Output of a DFT surrogate for known or invented materials:

According to ML-r²SCAN+rVV10, a (110) slab of Rb5H4Cl (Immm, No. 71) has an ionization potential of 3.80 eV.
According to ML-DFT-r2SCAN, a (010) slab of ordered SnTe0.2S0.8 (Cmc21, No. 36) has an ionization potential of 4.74 eV.
At the ML-DFT-r2SCAN level, a (0001) slab of BiGaBeO4 (R-3, No. 148) shows an ionization potential of 5.12 eV.
At the ML-r²SCAN+rVV10 level, a (013) slab of MgCs2SiS4 (Fddd, No. 70) shows an ionization potential of 4.74 eV.
At the ML-DFT-r2SCAN level, a (110) slab of SnGa2CaN4 (I-42m, No. 121) shows an ionization potential of 4.67 eV.
According to ML-DFT-r2SCAN, a (0001) slab of Np2ScK3O9 (P-3m1, No. 164) has an ionization potential of 4.14 eV.
At the ML-DFT-r2SCAN level, the (11-20) surface of Sr24Hf5GeO36 (P-3) shows an ionization potential of 3.97 eV.
According to ML-DFT-r2SCAN, a (001) slab of LaIn3O6 (Pna21, No. 33) has an ionization potential of 5.92 eV.
At the ML-DFT-r2SCAN level, a (10-1) slab of Nb6NaKO16 (C2/c, No. 15) shows an ionization potential of 6.80 eV.
At the ML-r²SCAN+rVV10 level, a (10-14) slab of ScKSe2 (R-3m, No. 166) shows an ionization potential of 4.82 eV.
At the ML-DFT-r2SCAN level, a (10-11) slab of AgLaPoS (R-3m, No. 166) shows an ionization potential of 4.75 eV.
At the ML-r²SCAN+rVV10 level, a (10-1) slab of P3O8H (P21/m, No. 11) shows an ionization potential of 8.60 eV.
According to ML-DFT-r2SCAN, a (112) slab of H4Ca3Ge2N6 (C2/m, No. 12) has an ionization potential of 4.36 eV.
At the ML-r²SCAN+D4 level, a (112) slab of Bi2OSe2 (P4/nmm, No. 129) shows an ionization potential of 5.05 eV.
At the ML-DFT-r2SCAN level, a (111) slab of BAs (F-43m, No. 216) shows an ionization potential of 5.28 eV.
At the ML-DFT-r2SCAN level, the (100) surface of YGa2BO6 (P1) shows an ionization potential of 6.56 eV.